| Formula | Symmetry | Method | Unscreened plasma energy of free electrons [eV] |
|---|---|---|---|
| VRuReAl | F4̄3m | ML-r2SCAN | 4.77 |
| ZrAlGa | P6̄2m | ML-r2SCAN | 2.23 |
| Si₃Pt₄Au₂₇N₂ | Pmmm | ML-r2SCAN | 4.45 |
| Pd4Ga3In | I4/mmm | ML-r2SCAN | 7.39 |
| Ca7Zn11Cu7Ag3 | P-31m | ML-r2SCAN | 4.46 |
| CaPd₂Al₂ | P4/nmm | ML-r2SCAN | 5.16 |
| ordered RuSn₀.₅Si₀.₅ | Pm3̄m | ML-r2SCAN | 4.59 |
| Sr₃CeCu₄B₂Ir₃ | P6/mmm | ML-r2SCAN | 2.80 |
| YZr2Te3 | P4/mmm | ML-r2SCAN | 3.45 |
| La2Rh4AuMg3 | P-4m2 | ML-r2SCAN | 3.26 |
| Hf₃NiPd₂Pt₂Al | Amm2 | ML-r2SCAN | 3.33 |
| Sr₃Th₇In₃Si₃Ir₃ | I4̄m2 | ML-r2SCAN | 1.80 |